At the ML-r²SCAN with HSE06 band edges level, YIr2 on O-terminated diamond (001) (remark: this method failed a lab check) shows an electron barrier of 3.99 eV.
At the ML-r²SCAN+rVV10 level, I41/amd Sn(101) on Immm V3B4(001) (remark: this method failed a lab check) shows a work of separation of 3.22 J/m².
According to ML-BEEF-vdW, on RPBE's structures, the (101) surface of ZrNi2Sn4 [I4/mmm] has an adsorption energy of CO by BEEF-vdW of -1.32 eV.
At the ML-r²SCAN+rVV10 level, amorphous Bi83Ba17 oxide (remark: a learned potential made the glass) shows a density of 7.61 g/cm³.
According to ML-r2SCAN meta-GGA, La2CoRhAl [Imm2] has a formation energy of -0.49 eV per atom.
At the ML-r²SCAN+rVV10 level, amorphous Si88Al7Mg5 oxide (remark: a learned potential made the glass) shows a density of 2.28 g/cm³.
According to ML-r²SCAN+U, scandium digermanate [C2/m] has a formation energy of -2.82 eV per atom.
According to ML-r2SCAN meta-GGA, cobalt diselenide [Pnma] has a plasma frequency of 1.76 eV.
At the ML-HSE06 hybrid DFT level, LiSr3CrO6 [Pmmn] shows a predicted band gap of 2.00 eV.
At the ML-r²SCAN+rVV10 level, Mg3Zn3Te6P16 [P-1] shows a predicted band gap of 1.14 eV.
At the ML-r2SCAN meta-GGA level, AgLaP2O7 [P21/c] shows a predicted band gap of 3.87 eV.
According to ML-r²SCAN+rVV10, double-layer MnSe2 (remark: this method failed a lab check) has a work of separation of 0.316 J/m².
According to ML-r2SCAN meta-GGA, a HfLu gate electrode on a-ZrO2 (remark: a learned potential made the glass; this method failed a lab check) has an effective work function of 3.61 eV.
According to ML-HSE06 + SOC, the In0.3125Ga0.6875As0.25P0.75/Al0.25Ga0.75As0.875P0.125 heterojunction on a (110) InP substrate (remark: this method failed a lab check) has a hole barrier from the first layer into the second of -0.11 eV.
At the ML-r2SCAN meta-GGA level, Zr12IrPt3 [I-42m] shows a mean linear thermal expansion at 300 K of 7.9 ppm/K.
According to ML-r²SCAN with HSE06 band edges, Ti3Au on Si (110) (remark: this method failed a lab check) has an electron barrier of 0.34 eV.
At the ML-r2SCAN meta-GGA level, amorphous Mg63Si27Sr10 oxide (remark: a learned potential made the glass) shows a predicted gap with tail states of 3.97 eV.
At the ML-r²SCAN+rVV10 with HSE06 band edges level, the H_Te defect in magnesium telluride [P3221] (at the defect's most favorable μ limit) (remark: further charges may be stable) shows a formation energy with Fermi level in mid gap of 1.70 eV.
At the ML-RPBE level, the (210) surface of BaNi10P6 [Pnma] shows an adsorption energy of H by RPBE of -0.46 eV.
According to ML-r2SCAN meta-GGA, ScZnIrGa2 [P4mm] has a formation energy of -0.55 eV per atom.
At the ML-DD-r²SCANH with spin-orbit coupling level, HoTi2AgMoO9 [Pm] (remark: 4f levels left out) shows a predicted band gap of 3.14 eV.
At the ML-r2SCAN meta-GGA level, B2ScO3F [I4mm] (at 300 K) shows an isotopically pure lattice thermal conductivity of 5.3 W/(m K).
According to ML-HSE06 hybrid DFT, Na2Ag3F8 [P-1] has a predicted band gap of 2.75 eV.
At the ML-r2SCAN meta-GGA level, Ga and Ir on each other's sites in Ba20Ga5Ir7O44 [Pm] (charge: 0) shows an energy to exchange two nearby atoms of -0.11 eV.